crystal & symmetry & functional & highest polar longitudinal frequency [cm-1] \\
\hline
Sr3CoHfO6 & C2/c & ML-r²SCAN+U and HSE06 & 645 \\
rhombohedral Ag2Mg(CO3)2 & R-3 & ML-DFT (r2SCAN) & 1530 \\
tetragonal In2WO6 & P4_2/mnm & ML-DFT (r2SCAN) & 792 \\
orthorhombic Ho2TiO5 & Pnma & ML-DFT (r2SCAN) & 870 \\
orthorhombic Na5MoO4N & Cmc2_1 & ML-DFT (r2SCAN) & 955 \\
monoclinic HfSe3 & P2_1/m & ML-r²SCAN+rVV10 and r²SCAN & 289 \\
cubic AgSbF6 & Ia-3 & ML-DFT (r2SCAN) & 668 \\
tetragonal CsAlSe2 & I4/mcm & ML-r²SCAN and r²SCAN+rVV10 & 401 \\
triclinic Ba6P3N & P-1 & ML-r²SCAN and r²SCAN+rVV10 & 347 \\
tetragonal AgGaGeTe4 & I-4 & ML-r²SCAN+rVV10 and r²SCAN & 234 \\
CaBi2O4 & C2/m & ML-r²SCAN and r²SCAN+rVV10 & 608 \\
C2H2O4Pb & P212121 & ML-r²SCAN and r²SCAN+rVV10 & 3141 \\
cubic LiBa4I3O12 & Im-3m & ML-DFT (r2SCAN) & 711 \\
monoclinic Sc2AlFeO6 & Cm & ML-r²SCAN+U and HSE06 & 800 \\
Mn4P6N12S & I-43m & ML-DFT (r2SCAN) & 1181 \\
tetragonal Be20PoS19 & I-4 & ML-DFT (r2SCAN) & 683 \\